AlAs0.6875Sb0.3125/In0.6875Al0.3125As heterojunction, strained to InP (001) by ML-HSE06 with spin–orbit coupling (remark: this method failed a lab check) → hole barrier from the first layer into the second 0.01 eV